Learned estimates of DFT results (not calculations):

We ran ML-DFT-r2SCAN on Ti2Fe3As2 in R3m and found that its maximum longitudinal piezoelectric coefficient d_33* is 2 pC/N.